Surrogate-model predictions

ML-DFT-HSE06 predicts that the F-W pair (FO–WGe) in argutite (GeO$_{2}$) has a binding energy (positive means attraction) for (F$_{\mathrm{O}}$-W$_{\mathrm{Ge}}$)$^{+}$ formed from F$_{\mathrm{O}}^{+}$ + W$_{\mathrm{Ge}}^{0}$ of 0.25 eV.
ML-DFT-HSE06 predicts that Ca on Ga's site next to Mg on Zn's site in InGaZnO4 (space group P2/m) (an ordered alloy) has a binding energy (positive means attraction) for neutral pair from neutral constituents of 0 eV.
surrogate DFT-HSE06 gives the Sc-N pair (Sc$_{\mathrm{Ga}}$–N$_{\mathrm{i}}$) in zincblende GaAs a binding energy (positive means attraction) for (Sc$_{\mathrm{Ga}}$-N$_{\mathrm{i}}$)$^{0}$ formed from Sc$_{\mathrm{Ga}}^{0}$ + N$_{\mathrm{i}}^{0}$ of 0.39 eV.
ML-predicted DFT-HSE06 gives the Ga-Sr pair (GaY–SrY) in cubic Y$_{2}$O$_{3}$ a binding energy (positive means attraction) for (Ga$_{\mathrm{Y}}$-Sr$_{\mathrm{Y}}$)$^{+}$ formed from Ga$_{\mathrm{Y}}^{+}$ + Sr$_{\mathrm{Y}}^{0}$ of 0.81 eV.
surrogate DFT-HSE06 gives the Ga-Sb pair (GaZn–SbZn) in zincblende ZnS (space group F$\bar{4}$3m, No. 216) a binding energy (positive means attraction) for (Ga$_{\mathrm{Zn}}$-Sb$_{\mathrm{Zn}}$)$^{0}$ formed from Ga$_{\mathrm{Zn}}^{+}$ + Sb$_{\mathrm{Zn}}^{-}$ of 0.63 eV.
ML-DFT-HSE06 gives the Nb-Cl pair (Nb$_{\mathrm{Cd}}$–Cl$_{\mathrm{i}}$) in zincblende CdTe (space group F$\bar{4}$3m, No. 216) a binding energy (positive means attraction) for (Nb$_{\mathrm{Cd}}$-Cl$_{\mathrm{i}}$)$^{0}$ formed from Nb$_{\mathrm{Cd}}^{+}$ + Cl$_{\mathrm{i}}^{-}$ of 0.6 eV.
ML-predicted DFT-HSE06 predicts that the H-Sn pair (HGe–SnGe) in diamond-cubic Ge (space group Fd$\bar{3}$m, No. 227) has a binding energy (positive means attraction) for Fermi level in the middle of the gap of 0.34 eV.
ML-DFT-HSE06 gives O on S's site next to interstitial Mn in 2H-WS2 (space group P63/mmc) a binding energy (positive means attraction) for Fermi level in the middle of the gap of 0.09 eV.
ML-predicted DFT-HSE06 predicts that the Zn-vacancy pair (ZnHf–VZr) in ordered Hf$_{0.5}$Zr$_{0.5}$O$_{2}$ (space group Pc, No. 7) (ordered alloy phase) has a binding energy (positive means attraction) for (Zn$_{\mathrm{Hf}}$-V$_{\mathrm{Zr}}$)$^{3-}$ formed from Zn$_{\mathrm{Hf}}^{2-}$ + V$_{\mathrm{Zr}}^{-}$ of 0.35 eV.
estimated DFT-HSE06 gives As on Al's site next to a vacancy of Al in theta-Al2O3 (space group C2/m) a binding energy (positive means attraction) for (As$_{\mathrm{Al}}$-V$_{\mathrm{Al}}$)$^{0}$ formed from As$_{\mathrm{Al}}^{2+}$ + V$_{\mathrm{Al}}^{2-}$ of 2.21 eV.
surrogate DFT-HSE06 predicts that the Cl-W pair (ClN–WSi) in sinoite (Si$_{2}$N$_{2}$O) has a binding energy (positive means attraction) for neutral pair from neutral constituents of 1.43 eV.
ML-DFT-HSE06 predicts that the B-Te pair (BCa–TeF) in fluorite CaF$_{2}$ has a binding energy (positive means attraction) for neutral pair from neutral constituents of 6.07 eV.